- NdN3 (R-3c): ML-r2SCAN meta-GGA intrinsic resistivity at 300 K 44 uOhm cm